# Surrogate-model predictions

When Si vacancy in ZnSiAsP [I212121] is calculated with ML-r2SCAN with HSE06 band edges (remark: further charges may be stable), the (+1/0) charge transition level above the VBM is 0.56 eV.
We ran ML-r2SCAN+rVV10 with HSE06 band edges on a Ba-on-Fr substitution (Ba_Fr) in francium copper chloride FrCu2Cl3 [Cmcm] (remark: further charges may be stable) and found that its (+1/0) charge transition level above the VBM is 2.79 eV.
When a H interstitial defect (H_i) in actinium chloride AcCl3 [P6_3/m] is calculated with ML-r2SCAN+rVV10 with HSE06 band edges (remark: further charges may be stable), the (+1/0) charge transition level above the VBM is 3.76 eV.
When a Co-on-Ga substitution (Co_Ga) in gallium aluminum oxide GaAlO3 [R32] is calculated with ML-r2SCAN with HSE06 band edges (remark: further charges may be stable), the (+1/0) charge transition level above the VBM is 1.58 eV.
We ran ML-r2SCAN with HSE06 band edges on Sm on Cd's site in CdV2O6 [C2/m] (remark: further charges may be stable; 4f levels left out) and found that its (+1/0) charge transition level above the VBM is 2.81 eV.
We ran ML-hybrid DFT (HSE06) on O vacancy in BiSbB6O12 [P2] (remark: further charges may be stable) and found that its (+1/0) charge transition level above the VBM is 2.86 eV.
When a Br-on-O substitution (Br_O) in strontium nickel oxide SrNiO3 [P6_3/mmc] is calculated with ML-r2SCAN with HSE06 band edges (remark: further charges may be stable), the (+1/0) charge transition level above the VBM is 2.01 eV.
We ran ML-r2SCAN with HSE06 band edges on a S-on-P substitution (S_P) in PtSi3P2 [P1] (remark: further charges may be stable) and found that its (+1/0) charge transition level above the VBM is 0.97 eV.
When a Tb-on-Ca substitution (Tb_Ca) in titanite-type CaAlTaO5 is calculated with ML-r2SCAN with HSE06 band edges (remark: further charges may be stable; 4f levels left out), the (+1/0) charge transition level above the VBM is 4.93 eV.
We ran ML-hybrid DFT (HSE06) on a Ge-on-Se substitution (Ge_Se) in ruthenium molybdenum selenide RuMo2Se4 [P-1] (remark: further charges may be stable) and found that its (+1/0) charge transition level above the VBM is 0.18 eV.
When interstitial P (P_i) in chalcopyrite CdSiP2 is calculated with ML-r2SCAN with HSE06 band edges (remark: further charges may be stable), the (+1/0) charge transition level above the VBM is 0.95 eV.
We ran ML-DD-RSH-CAM on interstitial Al (Al_i) in magnesium aluminum carbide MgAl2C2 [Cmce] (remark: further charges may be stable) and found that its (+1/0) charge transition level above the VBM is 2.39 eV.